YbU(PO4)2 [Pnma, no. 62] / ML-r2SCAN+U / Young's modulus: 119 GPa
Ca2GaTiO5 [Cc] / ML-r2SCAN+U shifted to the HSE06 gap / birefringence at long wavelengths: 0.09
K4Ca3Tl8Te9 [R32] / ML-r2SCAN+rVV10 / cohesive energy: 3.1 eV/atom
Ti3NiIr2Zn2Ru [Cmc2_1, no. 36] / ML-r2SCAN / elastic constant (C33): 316 GPa